Estimated by a model fitted to DFT

film of Sb(0001) on antifluorite-type Na2O(111)
functional: ML-predicted r2SCAN+rVV10
remark: this method failed a lab check: a work of adhesion's change between two substrates
work of separation: 0.34 J m-2

Pm-3m SrHg(100) on Pm-3m ThTe(110)
functional: ML-predicted r2SCAN+rVV10
work of separation: 1.29 J m-2

ThCu2P2(0001) on Bi2Te3(0001)
functional: ML-predicted r2SCAN+rVV10
work of separation: 0.57 J m-2

PtS2(0001) on LaOS(110)
functional: ML-predicted r2SCAN+rVV10
work of separation: 0.51 J m-2

Au(111) on SrMg(100)
functional: ML-predicted r2SCAN+rVV10
work of separation: 2.65 J m-2

YP(100) on BiInO3(110)
functional: ML-predicted r2SCAN+rVV10
remark: this method failed a lab check: work of separation
work of separation: 1.1 J m-2

tetragonal MoO2(001) on HfH2(101)
functional: ML-predicted r2SCAN+rVV10
work of separation: 2.22 J m-2

P4/mmm TaRu(101) on Fm-3m GeTe(100)
functional: ML-predicted r2SCAN+rVV10
remark: this method failed a lab check: work of separation
work of separation: 2.45 J m-2

Ag(111) on TiC(001) (rock salt structure)
functional: ML-predicted r2SCAN+rVV10
remark: this method has passed no lab check, and failed one on pairs that react
work of separation: 1.64 J m-2

Fm-3m La(111) on I4/mcm Zr2Si(101)
functional: ML-predicted r2SCAN+rVV10
work of separation: 2.52 J m-2

cubic NbN(100) on PtAl(100)
functional: ML-predicted r2SCAN+rVV10
work of separation: 1.82 J m-2

I4/mmm WSi2(101) on Pbam Ru5Si3(110)
functional: ML-predicted r2SCAN+rVV10
work of separation: 4.31 J m-2